| Compound | Method | Remark | Interface separation energy [J/m²] |
|---|---|---|---|
| Pt(001) bonded to VC(001) | ML-r2SCAN+rVV10 | this method failed a lab check | 3.25 |
| Ag(111) bonded to MoC(10−11) | ML-r2SCAN+rVV10 | this method failed a lab check | 2.33 |
| Ga(010) bonded to HfGeO4(001) | ML-r2SCAN+rVV10 | this method failed a lab check | 0.75 |
| Ce(111) bonded to polar orthorhombic hafnia-structured HfO2(210) | ML-r2SCAN+rVV10 | this method failed a lab check | 1.86 |
| TiAl(101) bonded to Ta-terminated Ta2AlC(0001) | ML-r2SCAN+rVV10 | this method failed a lab check | 4.52 |
| CuZn(110) bonded to CaWO4(112) | ML-r2SCAN+rVV10 | this method failed a lab check | 0.54 |
| CuPd(110) bonded to zinc blende-structured SiC(110) | ML-r2SCAN+rVV10 | this method failed a lab check | 3.21 |
| RuAl(110) bonded to ε-TaN-structured TaN(10−11) | ML-r2SCAN+rVV10 | this method failed a lab check | 3.52 |
| CuAu(101) on GaN(10−10) (wurtzite structure) | ML-r2SCAN+rVV10 | this method failed a lab check | 1.73 |
| Pd(111) on SnO2(100) (rutile structure) | ML-r2SCAN+rVV10 | this method failed a lab check | 1.37 |
| Ni(001) bonded to LaB6(111) | ML-r2SCAN+rVV10 | this method failed a lab check | 3.13 |
| Re(0001) on BaO-ended BaSnO3(001) (cubic perovskite structure) | ML-r2SCAN+rVV10 | this method failed a lab check | 0.83 |
| AgMg(110) bonded to ThO2(110) | ML-r2SCAN+rVV10 | this method failed a lab check | 1.09 |
| Cu3Au(111) on Mo2C(111) (ζ-Fe2N structure) | ML-r2SCAN+rVV10 | this method failed a lab check | 2.99 |
| Y(0001) on SnO2(110) (rutile structure) | ML-r2SCAN+rVV10 | this method failed a lab check | 4.41 |
| Ni(111) bonded to Zr-terminated Zr2SnC(0001) | ML-r2SCAN+rVV10 | this method failed a lab check | 4.78 |